# Properties predicted by machine learning for real and hypothetical materials (not calculations)

crystal, symmetry, method, remark, top zone-centre optical mode [cm-1]
lithium gallium sulfide (LiGaS2), "Pna21, orthorhombic", ML-r²SCAN, without LO-TO splitting, 410
Ba6Sr3Si4Ge2O21, C2, ML-r²SCAN, without LO-TO splitting, 996
magnesium vanadium nitride (Mg2VN3), "Cmc21, orthorhombic", ML-r²SCAN, without LO-TO splitting, 879
rubidium lithium thorium sulfide (RbLiThS3), "Cmcm, orthorhombic", ML-r2SCAN+rVV10, without LO-TO splitting, 419
potassium scandium telluride (K2Sc6Te9), "P-62m, hexagonal", ML-r2SCAN+rVV10, without LO-TO splitting, 254
strontium magnesium manganese nitride (SrMg3MnN4), "Cmcm, orthorhombic", ML-r²SCAN, without LO-TO splitting, 787
ScCrO4, I41/a, ML-r2SCAN+U, without LO-TO splitting, 849
C6H6BClO2, P21/c, ML-r²SCAN, without LO-TO splitting, 3266